Surrogate-model predictions for materials that may not exist (not simulated directly):

* amorphous C65Sc35 oxynitride with 56% N: ML-r2SCAN with HSE06's shift (remark: a learned potential made the glass; this method failed a lab check) predicted Tauc band gap 3.8 eV
* cobalt (Co) [No. 217], single strontium impurity atom: ML-r2SCAN solution energy relative to the elemental solute 4.1 eV
* SiO₂-Al₂O₃-ZrO₂ glass (molar ratio 61.6:25.8:12.6): ML-r2SCAN (remark: a learned potential made the glass) dielectric constant κ (static) 6.4
* GeNbO(130) surface [No. 63]: ML-RPBE ΔE_H (RPBE) -0.2 eV
* AlₓGa₁₋ₓAs (x = 0.875)/Hg₀.₃₇₅Zn₀.₃₁₂₅Cd₀.₃₁₂₅S heterojunction, coherently strained to (001)-oriented ZnSe: ML-HSE06 with spin–orbit coupling (remark: this method failed a lab check) CBO (Hg₀.₃₇₅Zn₀.₃₁₂₅Cd₀.₃₁₂₅S − Al₀.₈₇₅Ga₀.₁₂₅As) -1.1 eV
* boron trifluoride (BF₃) [No. 167], oxygen at the fluorine position: ML-r2SCAN with HSE06 band edges (remark: further charges may be stable) ε(1+/0) − Ev 2.1 eV
* KBr(001) (rock salt structure) with a Pt₃Sn(111) overlayer: ML-r2SCAN+rVV10 (remark: this method failed a lab check) ideal work of separation 0.4 J/m^2
* BeGa₄HgTe₈ [No. 56]: ML-r2SCAN bulk modulus B0 31 GPa
* amorphous B12Te80Se8: ML-r2SCAN with HSE06's shift (remark: a learned potential made the glass; this method failed a lab check) predicted Tauc band gap 0.7 eV
* phosphorus pentoxide (P₂O₅) [No. 55]: ML-GW (G₀W₀@HSE06) predicted band gap Eg 9.5 eV
* K₂ZnGeTe₄ [No. 121]: ML-r2SCAN+rVV10 effective mass of holes 0.7 mₑ
* LiCa₂ScGaGe₂ [No. 164]: ML-r2SCAN (remark: without LO-TO splitting) highest Γ-point phonon frequency 370 cm^-1